Surrogate-model predictions

orthorhombic ditungsten carbide (101)/cubic LaPd3(111) interface by ML-predicted r2SCAN+rVV10 → work of interfacial separation 3.1 J m⁻²
P63/mmc La(0001) on Pm-3m Ni3Si(110) by ML-predicted r2SCAN+rVV10 → work of interfacial separation 3.7 J m⁻²
Fm-3m Pt(111) on Fm-3m Au(110) by ML-predicted r2SCAN+rVV10 → work of interfacial separation 2.9 J m⁻²
Ni(001) on Li3PO4(010) (lithiophosphate structure) by ML-predicted r2SCAN+rVV10 (remark: this method failed a lab check: a work of adhesion's change between two substrates) → work of separation (WoS) 0.9 J m⁻²
I4/mcm V5Si3(101) on Pm-3m HoRh(110) by ML-predicted r2SCAN+rVV10 → work of interfacial separation 3.4 J m⁻²
tin selenide (010) [Cmcm]/orthorhombic indium oxyfluoride (101) interface by ML-predicted r2SCAN+rVV10 → work of interfacial separation 0.5 J m⁻²
osmium(0001) bonded to scandium nitride (001) (rock salt structure) by ML-predicted r2SCAN+rVV10 (remark: this method failed its lab check) → work of separation (WoS) 2.2 J m⁻²
P-6m2 NbN(10-10) on Fd-3m LaRu2(111) by ML-predicted r2SCAN+rVV10 → work of interfacial separation 2.6 J m⁻²
trigonal BaMg2Sb2(0001)/cubic lithium zinc nitride (110) interface by ML-predicted r2SCAN+rVV10 → work of interfacial separation 1.1 J m⁻²
rhombohedral diyttrium carbide (0001)/trigonal discandium carbide (0001) interface by ML-predicted r2SCAN+rVV10 → work of interfacial separation 2 J m⁻²
rhodium(111) bonded to N-terminated Ti3AlN(111) (antiperovskite structure) by ML-predicted r2SCAN+rVV10 (remark: this method has passed no lab check, and failed one on pairs that react) → work of separation (WoS) 4.4 J m⁻²
Fm-3m Pt(111) on R-3c GaF3(0001) by ML-predicted r2SCAN+rVV10 (remark: this method failed a lab check: work of separation) → work of interfacial separation 1.2 J m⁻²
trigonal Ni2In3(10-10)/hexagonal copper(II) sulfide (0001) interface by ML-predicted r2SCAN+rVV10 → work of interfacial separation 1.7 J m⁻²
CuZn(110) bonded to niobium carbide (110) (rock salt structure) by ML-predicted r2SCAN+rVV10 (remark: this method has passed no lab check, and failed one on pairs that react) → work of separation (WoS) 3 J m⁻²
Fm-3m DyH2(110) on Fm-3m NiSi2(111) by ML-predicted r2SCAN+rVV10 → work of interfacial separation 1.8 J m⁻²
hexagonal tantalum disilicide (0001)/tetragonal CuAu(101) interface by ML-predicted r2SCAN+rVV10 → work of interfacial separation 3 J m⁻²